1. CsLiCl₃ (I4/mmm): ML-r2SCAN+rVV10 atomization energy per atom 3.03 eV per atom
2. Sc2TiO5 (P21/c): ML-r2SCAN meta-GGA atomization energy per atom 7.01 eV per atom
3. Ba₃Al₄P₆ (P2₁/m): ML-r2SCAN meta-GGA atomization energy per atom 4.17 eV per atom
4. Y₂Mn₁₂GaGe₁₁ (P6mm): ML-r2SCAN meta-GGA atomization energy per atom 3.89 eV per atom
5. Y₃NbPd₁₂ (Im3̄m): ML-r2SCAN meta-GGA atomization energy per atom 5.06 eV per atom
6. LaRhZnSi₂ (I4̄m2): ML-r2SCAN meta-GGA atomization energy per atom 4.82 eV per atom
7. KTlRh (P1̄): ML-r2SCAN+rVV10 atomization energy per atom 3.01 eV per atom
8. Ca4ZnSe5 (R3m): ML-r2SCAN+rVV10 atomization energy per atom 4.19 eV per atom